A fitted model's guesses

At the ML model of a dielectric-dependent hybrid + SOC level, β-AlGaO3/β-(In0.125Ga0.875)2O3 (substrate: β-Al0.25Ga1.75O3(−201)) (remark: this method failed a lab check) shows a valence band offset of β-AlGaO3 with respect to β-In0.25Ga1.75O3 of -0.33 eV.
According to ML-r2SCAN with HSE06 band edges, the interface between Sn4As3 and H-terminated diamond(110) (remark: this method failed a lab check) has a Schottky barrier height for electrons of 4.91 eV.